Machine-learning estimates, not calculations

Fddd TiGe2(010) on P6/mmm CoSn(0001) was studied in surrogate r2SCAN+rVV10, where its interface separation energy equals 3.6 J/m2. I4/mmm Sr3Ti2O7(001) on Pnnm FeP2(101) was studied in surrogate r2SCAN+rVV10, where its interface separation energy equals 1.2 J/m2. Within surrogate r2SCAN+rVV10, Pm-3m YAg(100) on F-43m BP(100) (remark: this method failed a lab check: work of separation) is found to have an interface separation energy of 3.3 J/m2. Within surrogate r2SCAN+rVV10, Pm-3m NbO(100) on I4/m Ba2CaWO6(001) (remark: this method failed a lab check: work of separation) is found to have an interface separation energy of 3.9 J/m2.